{"formula": "TiAl6Fe2Pd3W4", "sg": "I-4m2, No. 119", "xc": "ML-r²SCAN", "compression modulus [GPa]": 192}
{"formula": "Pb2HfO4", "sg": "C2/c", "xc": "ML-r²SCAN", "static dielectric constant": 22.0}
{"formula": "Ga3Zr3Al2", "sg": "P-1, No. 2", "xc": "ML-r²SCAN", "plasma frequency ω_p [eV]": 2.88}
{"formula": "I4/mcm Ta2Ni(211) on P4/nmm LaSF(101), fit 3", "xc": "ML-r2SCAN+rVV10 with HSE06 band edges", "remark": "this method failed a lab check", "Schottky barrier Φ_n [eV]": -0.11}
{"formula": "rhombohedral PdCoO2 (01-12)/hexagonal GaS (0001) interface", "xc": "ML-r2SCAN+rVV10", "remark": "this method failed a lab check", "work of interfacial separation [J/m^2]": 0.49}
{"formula": "InSb0.5625P0.4375–Al0.8125In0.1875Sb heterointerface, coherently strained to (001)-oriented GaSb", "xc": "ML-HSE06 + SOC", "remark": "this method failed a lab check", "conduction band discontinuity ΔE_c (positive if higher in In0.1875Al0.8125Sb) [eV]": 0.89}
{"formula": "amorphous Sm45Si25Ta24Al6 oxynitride with 20% N", "xc": "ML-r²SCAN", "remark": "a learned potential made the glass", "predicted gap with tail states [eV]": 3.23}
{"formula": "cubic Al (111) on top of cubic ZrO2 (110)", "xc": "ML-r2SCAN+rVV10 with HSE06 band edges", "remark": "this method failed a lab check", "Schottky barrier Φ_n [eV]": 0.69}
{"formula": "PtGeSe", "sg": "Pca21, No. 29", "case": "Cl incorporated on the Se sublattice, in the growth that favours it most", "xc": "ML-r2SCAN with HSE06 band edges", "remark": "further charges may be stable", "defect formation energy at mid-gap [eV]": 0.39}
{"formula": "BaPd3Si5(210)", "sg": "P213, No. 198", "xc": "ML-r²SCAN", "vacuum work function [eV]": 3.85}
{"formula": "Ba4As2S", "sg": "I4/mmm", "case": "As vacancy", "xc": "ML-HSE", "remark": "further charges may be stable", "(+/0) level relative to the valence band maximum [eV]": 1.29}
{"formula": "LaScSe2", "sg": "R-3m, No. 166", "xc": "ML-r²SCAN", "ΔH_f [eV/atom]": -1.99}
{"formula": "glassy In0.36Sn0.28Zr0.2Ge0.16Ox", "xc": "ML-r²SCAN", "remark": "a learned potential made the glass", "static dielectric constant ε_0": 15.6}
{"formula": "Li3LuBiAt7", "sg": "P21", "xc": "ML-r2SCAN+rVV10", "ΔH_f [eV/atom]": -1.01}
{"formula": "Mg4Se3S", "sg": "R3m", "case": "S on Se's site, in the growth that favours it most", "xc": "ML-r2SCAN+rVV10 with HSE06 band edges", "remark": "further charges may be stable", "defect formation energy at mid-gap [eV]": 0.04}
{"formula": "Ir3Mo on an a-HfSiO4 substrate", "xc": "ML-r²SCAN", "remark": "a learned potential made the glass; this method failed a lab check", "effective work function (EWF) [eV]": 4.83}